According to ML-r2SCAN, Al6Dy6Sc (P6/mmm) has a permittivity at 633 nm (ε1) of -1.7.
At the ML-r2SCAN level, Au3AgFe8V4N4 (I-42m) shows a permittivity at 633 nm (ε1) of 0.9.
According to ML-r2SCAN, ScGaAs (Cmcm) has a permittivity at 633 nm (ε1) of 7.0.
According to ML-r2SCAN, Mg2Pt5Ag (Pbam) has a permittivity at 633 nm (ε1) of -7.2.
At the ML-r2SCAN level, ScZnInSn (Pmmm) shows a permittivity at 633 nm (ε1) of -12.4.
According to ML-r2SCAN, ScMoZr2 (Fm-3m) has a permittivity at 633 nm (ε1) of -0.4.
According to ML-r2SCAN, Mn2Al3CrPt18 (P4/mmm) has a permittivity at 633 nm (ε1) of -1.7.
According to ML-r2SCAN, ordered Ba0.5Ca2.5Zn2 (P4/mmm) has a permittivity at 633 nm (ε1) of -7.3.
At the ML-r2SCAN level, Pt5Ni2Ga10In (Imm2) shows a permittivity at 633 nm (ε1) of -5.8.
According to ML-r2SCAN+rVV10, MoV3Se8 (Pm) has a permittivity at 633 nm (ε1) of 12.5.
At the ML-r2SCAN+rVV10 level, Ni3InCu2 (Imm2) shows a permittivity at 633 nm (ε1) of -7.1.
At the ML-r2SCAN level, Zn4ScLa (P6/mmm) shows a permittivity at 633 nm (ε1) of -1.1.